Estimates for ideal, clean interfaces

We ran estimated r2SCAN+rVV10 on Pn-3m Ag2O(110) on Pm-3m CsCl(110) and found that its interfacial work of separation is 0.66 J m-2.
When PtS(101) on a rhombohedral Al2O3(01-12) substrate is calculated with estimated r2SCAN+rVV10, the interfacial work of separation is 0.79 J m-2.
We ran estimated r2SCAN+rVV10 on Hf3Si2(110) on a Nb5Ge3(110) substrate and found that its interfacial work of separation is 4.14 J m-2.
We ran estimated r2SCAN+rVV10 on PtSi(101) on a Mo(110) substrate and found that its interfacial work of separation is 4.01 J m-2.
We ran estimated r2SCAN+rVV10 on P21/m Ir4Si5(001) on P4/mbm YB4(100) and found that its interfacial work of separation is 2.92 J m-2.
We ran estimated r2SCAN+rVV10 on Cmcm Pd3S(111) on I4/mmm MoSi2(101) and found that its interfacial work of separation is 3.73 J m-2.
We ran estimated r2SCAN+rVV10 on LuTaO4(010) on a SrZnF4(112) substrate and found that its interfacial work of separation is 1.52 J m-2.
We ran estimated r2SCAN+rVV10 on Cmcm ZrGe2(010) on R-3m Bi2Te3(0001) (remark: this method failed a lab check: work of separation) and found that its interfacial work of separation is 1.14 J m-2.
We ran estimated r2SCAN+rVV10 on TaB2(10-11) on a Zr3Al3C5(0001) substrate and found that its interfacial work of separation is 2.49 J m-2.
When Sb2S3(100) on a SrZnF4(001) substrate is calculated with estimated r2SCAN+rVV10, the interfacial work of separation is 0.28 J m-2.
When Pt2Si(112) on a TmMg(100) substrate is calculated with estimated r2SCAN+rVV10, the interfacial work of separation is 3.95 J m-2.
When a film of Ca(111) on Pb-ended PbTiO3(100) is calculated with estimated r2SCAN+rVV10 (remark: this method failed a lab check: a work of adhesion's change between two substrates), the interfacial work of separation is 0.97 J m-2.
We ran estimated r2SCAN+rVV10 on HoTl(111) on an InS(010) substrate (remark: this method failed a lab check: work of separation) and found that its interfacial work of separation is 2.21 J m-2.
When Yb(111) on a PmPo(100) substrate is calculated with estimated r2SCAN+rVV10, the interfacial work of separation is 1.33 J m-2.
When Pnma TcP3(100) on P43212 Cu2S(102) is calculated with estimated r2SCAN+rVV10, the interfacial work of separation is 1.03 J m-2.
We ran estimated r2SCAN+rVV10 on HfSiS(001) on a tetragonal ZrO2(001) substrate (remark: this method failed a lab check: work of separation) and found that its interfacial work of separation is 2.05 J m-2.
When P63/mmc Mo2GaC(0001) on P4/nmm BiOF(001) is calculated with estimated r2SCAN+rVV10 (remark: this method failed a lab check: work of separation), the interfacial work of separation is 1.27 J m-2.
When Nb2GaC(0001) on a V2O5(001) substrate is calculated with estimated r2SCAN+rVV10 (remark: this method failed a lab check: work of separation), the interfacial work of separation is 3.97 J m-2.
We ran estimated r2SCAN+rVV10 on Zr(10-11) on a NaScO2(10-14) substrate (remark: this method failed a lab check: work of separation) and found that its interfacial work of separation is 1.23 J m-2.
We ran estimated r2SCAN+rVV10 on P63/mmc Be(0001) on F-43m CdS(100) (remark: this method failed a lab check: work of separation) and found that its interfacial work of separation is 1.6 J m-2.
When BaTe(100) on a RuGe(100) substrate is calculated with estimated r2SCAN+rVV10, the interfacial work of separation is 1.48 J m-2.
We ran estimated r2SCAN+rVV10 on P4/nmm Ta2Se(001) on Cmc21 Al4CO4(010) (remark: this method failed a lab check: work of separation) and found that its interfacial work of separation is 0.23 J m-2.
We ran estimated r2SCAN+rVV10 on WC(10-11) on a Bi2In4S9(001) substrate (remark: this method failed a lab check: work of separation) and found that its interfacial work of separation is 2.58 J m-2.
When CaCd2P2(10-11) on a monoclinic HfO2(10-1) substrate is calculated with estimated r2SCAN+rVV10, the interfacial work of separation is 1.01 J m-2.